Estimates, from a fitted model

Columns: ML-estimated bulk modulus B [gigapascals]; ML-estimated thermal conductivity [W/(m K)]
Tb1.96Dy0.04Ti2O7, 203 2.0
Mg2PH4F13 (#91), 21.7 1.8
SiS (#225), 65 12
Te3F8, 20.6 1.2
Fe1.79Mg0.21SiO4 (#227), 201 4.1
Ni2Mo3C0.36N0.64 (#213), 345 7.4
Ca2NiAs2O8, 91 2.8
LaMn0.29Rh0.71O3, 153 2.5
LiNiAs, 77 12
GaH3, 8.8 6.0
IrO3, 129 29
Hf2Ge3C, 149 16
Zr2.86N3.3O0.7, 221 6.4
Bi2LaBrO4, 69 1.5
EuMn2, 51 2.8
YAuGa, 104 15
NiPF7 (Imma), 24.9 2.8
NbO2I (#221), 52 3.1
Ce2SnC2, 81 4.7
Al0.8Fe3.16Co3.16W0.88, 199 25
SrFe4P12, 146 9
Ag2Te3, 39.8 6.5
Sm2Te2Se, 49.9 1.2
Ca2Nb3TlO10, 99 1.4